Predictions of a model fitted to DFT for materials that may not exist.

According to ML-HSE06, a (112) slab of ScInBi2O8 (P-1) (from the bulk band edges) has an ionization potential of 8.07 eV.

According to ML-r²SCAN, the (013) surface of RbPaWO6 (Imma) (from the bulk band edges) has an ionization potential of 6.45 eV.

At the ML-r²SCAN level, a (001) slab of CaAg2HfO4 (Pbcn) (from the bulk band edges) shows an ionization potential of 5.09 eV.

At the ML-r²SCAN level, the (201) surface of NaH5P2O6 (Cc) (from the bulk band edges) shows an ionization potential of 7.75 eV.

According to ML-HSE06, a (001) slab of Ba4ZrN4 (P-1) (from the bulk band edges) has an ionization potential of 1.76 eV.

At the ML-r2SCAN+rVV10 level, a (0001) slab of Bi2Se2S (R-3m) (from the bulk band edges) shows an ionization potential of 5.73 eV.

According to ML-r²SCAN, the (100) surface of Cs4HfO4 (P21/c) (from the bulk band edges) has an ionization potential of 2.95 eV.

At the ML-r2SCAN+rVV10 level, a (010) slab of GaC2N3 (Cmcm) (from the bulk band edges) shows an ionization potential of 6.49 eV.

At the ML-HSE06 level, a (100) slab of Cu2SiO4 (P42nm) (from the bulk band edges) shows an ionization potential of 7.67 eV.

According to ML-HSE06, the (0001) surface of MgSe (R-3m) (from the bulk band edges) has an ionization potential of 6.40 eV.

At the ML-HSE06 level, a (110) slab of CsAlTiO4 (P213) (from the bulk band edges) shows an ionization potential of 7.97 eV.

According to ML-r2SCAN+rVV10, a (100) slab of Na3Sb (sodium antimonide) (Fm-3m) (from the bulk band edges) has an ionization potential of 2.55 eV.